Machine-learning estimates, not calculations

A pair made of interstitial H and a Cu-for-Be substitution (H(i)–Cu(Be)) in wurtzite beryllium oxide (P63mc) was studied in surrogate HSE06 hybrid DFT, where its binding energy of the complex (isolated defects minus complex) for Cu(Be)⁻ + H(i)⁻ ⇌ (Cu(Be)–H(i))²⁻ equals -0.07 eV.